Estimates, from a fitted model

For each compound: ML-estimated thermal conductivity [W/(m K)]; ML-estimated Debye temperature [kelvin]; ML-estimated bulk modulus B [GPa]; ML-estimated highest Γ-point phonon frequency [cm-1]; ML-estimated modulus of elasticity [GPa]
RbV2Se2 is 2.24, 218, 37, 288, 54
Cu12Sb4Se13 is 0.65, 168, 39, 224, 32.8
CdCuSb is 31.0, 210, 69, 149, 69
Sm0.06Hf1.06Rh0.98Sb0.9 is 5.2, 289, 150, 219, 171
CeOSbS2 is 0.91, 256, 68, 481, 75
Zr0.83Ti0.17CoSb is 11.4, 394, 130, 270, 199
MgSb2Zn2 is 2.04, 229, 48, 213, 51
RbAs2 is 0.89, 159, 17, 290, 21.2
Nb0.92Rb0.08CrP is 8.5, 483, 170, 441, 271
Mg3Be3Sn3Sb2As6 is 2.55, 297, 57, 472, 76
SrHgSe2 is 0.64, 175, 40, 183, 48.3
Cd0.74Hg0.26Te is 1.31, 151, 40, 154, 38.6
BeFe1.982Mg0.018O4 is 9.4, 655, 190, 832, 217
Ho3AlS6 [Cmc2_1, #36] is 1.63, 296, 78, 433, 88
Te0.11Se0.89 is 1.09, 158, 17, 236, 30.9
DyFe4As12 [Im-3, #204] is 2.83, 414, 120, 327, 202